Machine-learning estimates, not calculations

At the ML-estimated r2SCAN+rVV10 level, wurtz-stannite Cu2MgSiSe4(110) with a hexagonal Nb2GaC(0001) overlayer (remark: this method failed a lab check: work of separation) shows a work of separation (WoS) of 2.44 J/m^2.